{"compound": "ZrSnO₄", "space_group": "Cmmm", "system": "tin-site neodymium", "method": "an ML model of the study of a defect (r2SCAN, against HSE06's band edges)", "remark": "further charges may be stable", "defect's formation energy in mid-gap, under the growth that favours it [eV]": 1.98}